{"formula": "hexagonal RbMgF3", "sg": "P63/mmc", "case": "temp. 300 K", "xc": "ML-r2SCAN+U", "frequency at 90% cumulative lattice thermal conductivity [cm⁻¹]": 321}
{"formula": "orthorhombic La5CoBi2", "sg": "Pbam", "xc": "ML-r2SCAN+rVV10", "minimum plasma energy ħω_p [eV]": 1.44}
{"formula": "Ge(CN2)2", "sg": "Pn-3m", "case": "interstitial Ba", "xc": "ML-r2SCAN, against HSE06's band edges", "depth of the defect's deepest level from the nearer band edge [eV]": 2.28}
{"formula": "cubic Eu2CoH6", "sg": "Fm-3m", "xc": "ML-r2SCAN", "maximum phonon gap [cm⁻¹]": 573}
{"formula": "monoclinic B4TeO8", "sg": "C2/c", "xc": "ML-HSE06", "high-frequency polarizability α∞ [Å³ per formula unit]": 12.6}
{"formula": "monoclinic Sc6Co2Sn", "sg": "Pm", "xc": "ML-r2SCAN", "Fermi-level density of states [per eV per atom]": 0.569}
{"formula": "monoclinic Sc12Mn4Sn3H3W2Se14", "sg": "P2/m", "xc": "ML-r2SCAN", "elastic stiffness constant C66 [GPa]": 45.6}
{"formula": "tetragonal BGeMoO6", "sg": "P42nm", "xc": "ML-r2SCAN+U and HSE06", "wavenumber ν̃ of the most intense IR line [cm⁻¹]": 679}
{"formula": "monoclinic K2Ni(TeS3)2", "sg": "C2/m", "xc": "ML-r2SCAN+U and HSE06", "high-frequency polarizability α∞ [Å³ per formula unit]": 43.5}
{"formula": "monoclinic Sr2Pt2Sn3", "sg": "C2/m", "xc": "ML-r2SCAN", "estimated band-gap energy (incl. SOC) [eV]": 0.00}
{"formula": "cubic TiN (100)/fcc Ag (111) interface", "xc": "ML-r2SCAN+rVV10", "minimum atom–atom distance between film and substrate [Å]": 2.57}
{"formula": "rhombohedral Na2ZrCl6", "sg": "R-3", "xc": "ML-r2SCAN + SOC", "CB spin-splitting coefficient α [eV Å]": 0.0000}
{"formula": "hexagonal BaPd2Ga6", "sg": "P6/mmm", "xc": "ML-r2SCAN", "elastic stiffness constant C44 [GPa]": 32.6}
{"formula": "monoclinic YFeSi7Ni4Ag4Au", "sg": "P2/m", "xc": "ML-r2SCAN", "ε″ (interband, 3 eV)": 13.7}
{"formula": "EuPO3", "sg": "P21/c", "xc": "ML-r2SCAN+rVV10 shifted to the HSE06 gap", "optical birefringence (λ → ∞)": 0.029}
{"formula": "non-crystalline N65Si35 (2.558 g/cm3)", "xc": "ML-r2SCAN+rVV10", "remark": "a learned potential made the glass; the potential biases the coordination", "mean coordination": 3.4}